Output of a DFT surrogate for materials that may not exist (not first-principles results).

[ML-r2SCAN] Mg5ZnPd3 (space group P63/mcm): plasma frequency = 5.8 eV
[an ML model of a learned potential] melt-quenched amorphous Al0.6Si0.4O1.24N0.31: density = 2.8 g/cm³
[ML-r²SCAN+rVV10 with HSE06 band edges] interface between Ir(001) and Ta2O5(110): electron barrier = 2.1 eV
[ML-r²SCAN+rVV10] K2Rb2Ba2SnAs4 (space group P21), (100)-oriented surface: ionization potential = 2.3 eV
[ML-r²SCAN+rVV10 with HSE06 band edges] InGaP2(001) [zincblende (100)]/PbSe(100) interface: valence offset (film less substrate) = -0.2 eV
[ML-HSE06] K3Ac(BH4)6 (space group P21/c): electronic permittivity = 2.4
[ML-r2SCAN] Ti2AgSb (space group Pmmm): plasma frequency = 3.2 eV
[an ML model of the study of adsorption in HSE06 (starting from r²SCAN's structures)] Cu27Pb2Sn24Sb4 (space group C2/m), (001)-oriented surface: adsorption energy of H by HSE06 = 0.3 eV
[an ML model of the study of adsorption in HSE06 (starting from r²SCAN's structures)] Sc2ZrCo (space group Pnma), (010)-oriented surface: adsorption energy of H by HSE06 = -1.2 eV
[ML-r²SCAN+U] AgCr3O8 (space group Fdd2): estimated band gap = 1.3 eV
[ML-r²SCAN+rVV10] Cr8H7BI3K (space group Pca21): hole mass = 10 m_e
[ML-HSE06] Ca2LaVN4 (space group Pmn21): electronic permittivity = 5.4
[ML-r²SCAN+U] NiS2O6F2 (space group P-3): formation energy = -1.7 eV/atom
[ML-r2SCAN] SnAgAl (space group Pnma), (100)-oriented surface: work function = 4.3 eV
[ML-r2SCAN] Sr6CaY2O9 (space group P-31m), (0001)-oriented surface: surface energy = 0.7 J/m2
[ML-r²SCAN+rVV10 with HSE06 band edges] WMoS4 (space group Cmm2), Ta on W's site, in the growth that favours it most (remark: further charges may be stable): formation energy with Fermi level in mid gap = -0.5 eV